{"formula": "Sc(0001)/antifluorite-structured Na2O(111)", "xc": "ML-r2SCAN+rVV10 with HSE06 band edges", "barrier height ΦBn [eV]": 1.26}
{"formula": "Pnnm FeAs2(001) grown on P63mc ZnO(0001)A", "xc": "ML-r2SCAN+rVV10 with HSE06 band edges", "band offset VBM(FeAs2) − VBM(ZnO) [eV]": 1.66}
{"formula": "orthorhombic CaY3As4(010)", "sg": "Cmmm", "xc": "ML-r2SCAN+rVV10", "specific surface energy [J/m^2]": 0.86}
{"formula": "hexagonal Sm3SbN2(11-20)", "sg": "P63/m", "xc": "ML-r2SCAN+rVV10", "work function φ [eV]": 2.50}
{"formula": "Hf7SnO16", "sg": "P1", "case": "O vacancy", "xc": "ML-r2SCAN with HSE06 band edges", "remark": "further charges may be stable", "E(0/+1) - E_VBM [eV]": 2.98}
{"formula": "tetragonal TiTa2Nb5", "sg": "I4/mmm", "case": "V_Ta migration, path: the easiest", "xc": "ML-r2SCAN on a learned potential's paths", "migration barrier [eV]": 0.97}
{"formula": "Mg", "sg": "P63/mmc", "case": "dilute Ba solute", "xc": "ML-DFT-r2SCAN", "enthalpy of dissolution of the solute from its elemental form [eV]": 1.30}
{"formula": "orthorhombic Sn3O3N2(110)", "sg": "Cmcm", "xc": "ML-r2SCAN+rVV10", "IP [eV]": 6.21}